Surrogate-model predictions

| Formula | Theory | Remark | Work per unit area to separate the interface into two free surfaces [J m-2] |
|---|---|---|---|
| NiF2(100)/LiNbO3(11-20) interface | ML-r2SCAN+rVV10 | - | 1.99 |
| YPt3(110)/tetragonal BaTiO3(100) interface | ML-r2SCAN+rVV10 | this method failed a lab check: work of separation | 1.95 |
| Ti5Si3(10-11)/VTc(111) interface | ML-r2SCAN+rVV10 | - | 4.81 |
| P4/mbm Nb3B2(100) on Pm-3m CsCl(110) | ML-r2SCAN+rVV10 | this method failed a lab check: work of separation | 0.67 |
| ScGe(010)/Nd2O3(01-11) interface | ML-r2SCAN+rVV10 | this method failed a lab check: work of separation | 1.44 |
| Tl(0001)/Ag(100) interface | ML-r2SCAN+rVV10 | - | 1.5 |
| bcc W(110)/TiSi(210) interface | ML-r2SCAN+rVV10 | - | 4.2 |
| P-3m1 SnS2(0001) on Cmc21 Ag2GeS3(100) | ML-r2SCAN+rVV10 | - | 0.25 |
| P4/mmm TiAlN2(001) [rock salt (100)] on Cmcm TaB(001) | ML-r2SCAN+rVV10 | - | 3.82 |
| FeRh(100)/HoAs(100) interface | ML-r2SCAN+rVV10 | - | 3.12 |
| Pm-3m LiTl(111) on R-3m RbNdSe2(0001) | ML-r2SCAN+rVV10 | this method failed a lab check: work of separation | 0.42 |
| Fm-3m ThP(100) on Pnma LaAsTe(101) | ML-r2SCAN+rVV10 | this method failed a lab check: work of separation | 0.97 |
| P63/mmc Hf(0001) on Fm-3m NiSi2(110) | ML-r2SCAN+rVV10 | - | 3.77 |
| Pt2Si(112)/NdRhO3(100) interface | ML-r2SCAN+rVV10 | this method failed a lab check: work of separation | 2.16 |
| HfRu(110)/In(101) interface | ML-r2SCAN+rVV10 | - | 2.7 |
| Co2FeAl(111)/PtSi(100) interface | ML-r2SCAN+rVV10 | - | 4.47 |